Surrogate-model predictions

compound & method & remark & W$_{sep}$ [J/m^2] \\
\hline
Ta$_{5}$Si$_{3}$(101) grown on rhombohedral Ga$_{2}$O$_{3}$(01$\bar{1}$2) & surrogate r2SCAN+rVV10 & this method failed a lab check: work of separation & 2.7 \\